Rough figures, taken from calculations and perturbed at random.

For AlxGa1−xSb (x = 0.375)/AlxGa1−xSb (x = 0.125), pseudomorphic on GaSb(001), approximate HSE06+SOC gives the electron barrier from the first layer into the second as about -0.11 eV.
With exchange and correlation described by approximate HSE06, the metastable transition level below conduction band (+1/0) for a phosphorus–sulfur defect pair (P_Si–S_O) in α-quartz SiO2 is 1.94 eV.
What does approximate r2SCAN give for the migration barrier (in all three dimensions) of interstitial hafnium (Hf_i) diffusion in zinc selenide (ZnSe) (net charge +4) (remark: In r2SCAN a form with the displaced host atom further from the guest, or the host further rearranged, lies up to 0.1 eV below the lowest compact form)? 0.9 eV.
With approximate r2SCAN, the free energy of segregation to grain boundaries for Mo in Ni at 400 K is -0.4 eV.
For diffusion of the In_Ga-V_Ga complex in β-Ga2O3 (C2/m, triply negative) (remark: The r2SCAN search in the smaller supercell gave a path whose top lies 0.4 eV above this path's highest saddle in that same cell), we find the approximate r2SCAN upper bound on the migration barrier (in all three dimensions) to be 2.72 eV.
Method: approximate r2SCAN with HSE06 band edges; property: electron barrier; structure: ZrNi on an InGaP2(001) substrate (remark: this method failed its lab check); value: about 0.24 eV.
For F-43m AlP(110) on R3c BiAlO3(11-20), the approximate r2SCAN+rVV10 with HSE06 band edges valence offset (film less substrate) is 1.62 eV.
The table lists the approximate r2SCAN (VASP, relaxed) segregation energy from the bulk for a-Ti0.50Si0.50/Si interface model 7 with Sb_Si in plane 4 (site 3, 4 Si in the first shell) as about -0.4 eV.
Approximate HSE06 metastable transition level above valence band (+2/+1) for a carbon–lithium defect pair (C_O–Li_Ga) in β-Ga2O3 (C2/m): about 3.4 eV.
In the approximate r2SCAN+rVV10 with HSE06 band edges description of a bilayer with InSe on top of WSe2 (remark: this method failed a lab check: barrier for holes), the hole barrier from the lower sheet into the upper is 1.4 eV.
The predicted energy relative to the main interface site (in place of Ga, in the fourth atomic layer of GaAs) for zinc substituted for aluminum or gallium at the interface between AlAs and the GaAs(001) substrate (1.56×10¹⁴ per cm²), using approximate r2SCAN, is -0.06 eV.
Property: migration barrier (along [0 1 1]); system: diffusion of the Ru_Ti-V_Ti complex in C54 TiSi2 (Fddd); approximate r2SCAN value: about 4.21 eV.
The value we adopt for the approximate HSE06 (VASP, unrelaxed) segregation energy from the bulk of a-Ti0.50Si0.50/Si interface model 14 with Al_Si in plane 3 (site 1, 4 Si in the first shell) is about -1.38 eV.
The short answer is that the approximate r2SCAN+rVV10 with HSE06 band edges electron barrier for P63/mmc RhTe(10-10) on Pm-3m KMgF3(110) (remark: this method failed a lab check: a barrier's change between two metals on one substrate) is about 4.68 eV.
For Ti on Hf's site next to Y on Hf's site in HfO2 (Pca21), we find the approximate HSE06 transition level above valence band (0/-1) to be about 0.8 eV.
Here the transition level above valence band (+1/-1) for a magnesium–hydrogen defect pair (Mg_Hf–H_i) in monoclinic HfO2 (P21/c) (remark: the host may rearrange around Mg_Hf–H_i(+1)) is given by approximate r2SCAN as 0.3 eV.
